Learned estimates of DFT results for materials that may not exist (not calculations)

| Crystal | Symmetry | Method | CBM effective mass [mₑ] |
|---|---|---|---|
| In₄H₁₄C₈S₅N₄ | P2₁/c, No. 14 | ML-r²SCAN+rVV10 | 1.10 |
| Sr5ZnGe2P2S6O9 | P21/m | ML-DFT-r2SCAN | 0.65 |